Compound & Space group & System & Theory & Remark & Result \\
\hline
CaLu3AlSiO9 & P21/c & - & ML-r2SCAN & - & modulus of rigidity (G) 68 GPa \\
MnRh4Ga5 & P4/mmm, tetragonal & - & ML-r2SCAN & - & modulus of rigidity (G) 71 GPa \\
CuV on amorphous ZrO2 & - & - & ML-r2SCAN & a learned potential made the glass; this method failed a lab check & effective gate work function φm,eff 4.02 eV \\
amorphous Se-Ga (6 at.% Ga, balance Se) & - & - & ML-r2SCAN with HSE06's shift & a learned potential made the glass; this method failed a lab check & predicted optical gap E_opt from Tauc extrapolation 1.39 eV \\
Hf2MgC & P63/mmc, hexagonal & V_{Mg}× defect, Mg-rich & ML-r2SCAN & - & formation enthalpy 2.09 eV \\
Mg2Si2As3P & C2, monoclinic & V_{Mg} defect & ML-r2SCAN with HSE06 band edges & further charges may be stable & (0/-) acceptor level above the valence band 0.42 eV \\
AlGaAs (68.75% Al)/In0.375Al0.625As0.9375P0.0625 heterostructure, (001) orientation, at the in-plane lattice constant of GaAs & - & - & ML-HSE06 with spin–orbit coupling & this method failed a lab check & conduction-band offset (second layer minus the first layer) -0.05 eV \\
amorphous As-Se-Te-Ge (26 at.% Se, 21 at.% Te and 14 at.% Ge, balance As) & - & - & ML-r2SCAN+rVV10 & a learned potential made the glass & Young's modulus E 19.8 GPa \\
Au(AsF6)2 & P-1, triclinic & F vacancy diffusion, ion charge: -1, path: the easiest & ML-HSE06 on a learned potential's paths & - & migration energy barrier 0.46 eV \\
RuSi(110)/Pt3Sn(111) interface & - & - & ML-r2SCAN+rVV10 & this method failed a lab check & work of separation 3.31 J m⁻² \\
lanthanum aluminium oxide & Cmcm, orthorhombic & - & ML-r2SCAN & - & static dielectric constant ε0 13.0 \\
NaSr3Hf8 & R3m, rhombohedral & - & ML-r2SCAN & - & heat of formation 0.22 eV atom⁻¹ \\